However they are worded, all statements below give machine-learned estimates of the named method's results, not calculations or measurements. Some random noise has been added.

In this work, the best-site segregation energy (interface minus semiconductor interior) for interstitial W at the Hf5Ge3/Si(110) interface (remark: an idealized interface) at the surrogate r2SCAN level is about -4.07 eV.
Next is a single Ti vacancy immediately neighbouring the Sc-on-Ti substitution in tetragonal SrTiO3, where surrogate HSE06 puts the pair binding strength (energy by which the neutral pair lies below its separate neutral constituents) at -1.6 eV.
For the 1NN complex of an interstitial H atom with Ba substituting for Ge in SiGe, the neutral-pair binding energy at the surrogate HSE06 level of theory is 2.3 eV.
Surrogate HSE06 association energy (energy released on pairing, with all species neutral) for a defect pair in SiGe (F-43m) with Fe substituting for Ge next to P substituting for Si: 1.9 eV.
Modelling the nearest-neighbour pair of substitutional P on the Si site and an extra Mo atom between lattice sites in silicon with surrogate HSE06, one finds that the defect binding energy (pair and separate parts all uncharged, positive means bound) is 0.39 eV.
We report the surrogate HSE06 pair binding energy for Sc occupying one Zn site with Si on the O sublattice as its nearest neighbour in ZnO (P63mc) (remark: all defects neutral) as 0.0 eV.
For a system consisting of interstitial Zr as a nearest neighbour of one Pt atom in an interstitial position in bixbyite Y2O3, the surrogate HSE06 defect binding energy (pair and separate parts all uncharged, positive means bound) is about 2.72 eV.
The surrogate HSE06 number for the neutral-pair binding energy (positive when the pair is more stable than its separate neutral parts) of a complex of Co occupying one Ge site and the Cd-on-Si substitution at nearest-neighbour separation in SiGe (F-43m) is 0.4 eV.
The pair binding energy (neutral charge states, negative if unbound) that surrogate HSE06 assigns to the 1NN complex of the Ti_i defect with substitutional H on the O site in α-Al2O3 is about 2.3 eV.
We report the surrogate HSE06 pair binding energy for the nearest-neighbour pair of an interstitial Ag atom and vanadium at a site normally held by Ge in SiGe (remark: all defects neutral) as 2.1 eV.
Based on surrogate HSE06, the pair binding energy (neutral charge states, negative if unbound) for the nearest-neighbour pair of the S_O substitutional defect and Pd on the Be sublattice in BeO is estimated at 1.5 eV.
Within the surrogate HSE06 approximation, the defect binding energy (pair and separate parts all uncharged, positive means bound) for an extra Ta atom between lattice sites in the first coordination shell of La occupying one Ge site in SiGe takes the value 2.5 eV.
Going by surrogate r2SCAN, the minimum segregation energy (interface minus semiconductor interior, at the most favourable site) for Ga on a host lattice site at the interface of ScNiSi on Si(001) (remark: an idealized interface) should be -1.4 eV.
For the interfacial dopant segregation energy for B substituting for Si at the boundary between Si(001) and a film of amorphous Sc0.9Hf0.1O1.55 (remark: an idealized interface; a learned potential made the glass), the surrogate r2SCAN value is -0.6 eV.
For the segregation energy (final minus initial energy as the dopant leaves the semiconductor interior for the best interface site) of an extra F atom between lattice sites at the interface of amorphous Hf0.6Mg0.4O1.6 on Si(001) (remark: an idealized interface; a learned potential made the glass), surrogate r2SCAN yields -2.06 eV.
